Machine-learning estimates, not calculations

According to estimated HSE06, the O_N-O_N pair in wurtzite AlN in P63mc (remark: shallow levels aren't counted) has a ε(+2/0) − E_V of 4.26 eV. According to estimated HSE06, one F atom in an interstitial position paired with S at a site normally held by N at nearest-neighbour distance in wurtzite GaN (remark: shallow levels aren't counted) has a ε(+2/0) − E_V of 0.26 eV. According to ML-HSE06, Ge on Si's site next to In on C's site in 4H-SiC in P63mc (remark: shallow levels aren't counted) has a ε(0/-1) referenced to the valence band edge of 1.65 eV. According to surrogate HSE06, the As_C-O_i complex in diamond (remark: shallow levels aren't counted) has a transition level above valence band (+1/-1) of 2.69 eV. According to estimated HSE06, Al on Ge's site next to Mg on Ge's site in rutile GeO2 (remark: shallow levels aren't counted) has a transition level above valence band (-1/-2) of 1.31 eV. At the ML-predicted HSE06 level, Hf occupying one La site and C substituting for La side by side in hexagonal La2O3 (remark: shallow levels aren't counted) shows a ε(+5/+4) − E_V of 0.17 eV. At the ML-predicted HSE06 level, the Al_Y-P_Y pair in bixbyite Y2O3 (remark: shallow levels aren't counted) shows a (0/-2) level measured from the valence band maximum of 4.71 eV. According to estimated HSE, a lithium interstitial defect complexed with a vanadium interstitial defect in polar orthorhombic hafnium(IV) oxide in Pca2$_1$ (remark: shallow levels aren't counted) has an ε(3−/2−) − E$_v$ of 5.88 eV.